# Machine-learning estimates for real and hypothetical materials

We ran ML-r²SCAN+rVV10 with HSE06 band edges on cubic GeTe(111) on top of Na2Te(111) and found that its valence offset (film less substrate) is 1.42 eV. When SrMg2As2(0001) on top of Lu2Hf2O7(110) [Fd-3m] is calculated with ML-r²SCAN+rVV10 with HSE06 band edges, the valence offset (film less substrate) is 3.24 eV. When a V3Si/SiGe(110) Schottky contact is calculated with ML-r2SCAN, the interface energy is 0.96 J/m². We ran ML-HSE06 on monoclinic TaBiO4 (P21/c) and found that its predicted band gap is 3.94 eV. We ran ML-r²SCAN+rVV10 on a-(La2O3)0.626(HfO2)0.309(SiO2)0.065 (remark: a learned potential made the glass) and found that its formation energy is -3.70 eV/atom. We ran ML-r²SCAN with HSE06 band edges on S_P in rhombohedral SrLi4P2 (R-3m) (remark: further charges may be stable) and found that its transition level above valence band (+1/0) is 1.63 eV. When the tetragonal Ni4Hf3Sb4(100) surface (I-42m) is calculated with ML-r2SCAN, the surface energy is 1.62 J/m². When orthorhombic PtLaAsO (Pmmm) is calculated with ML-r2SCAN, the formation energy is -1.92 eV per atom. We ran ML-r²SCAN with HSE06 band edges on ScSn2 on ZnO(10-10) (remark: this method failed a lab check) and found that its electron barrier is -0.34 eV. When a β-(AlxIn1−x)2O3 (x = 0.75)/β-(InxGa1−x)2O3 (x = 0.25) heterostructure, coherently strained to (−201)-oriented β-In0.25Ga1.75O3 is calculated with an ML model of a dielectric-dependent hybrid with spin–orbit coupling (remark: this method failed a lab check), the hole barrier from the first layer into the second is -0.39 eV. When monoclinic Ag2As2S3O (P21/c) is calculated with ML-r²SCAN+rVV10, the hole mass is 1.44 m_e. When Ru and Si on each other's sites in YRu2Si2 (I4/mmm) (charge: 0) is calculated with ML-r2SCAN, the energy to exchange two nearby atoms is 3.79 eV.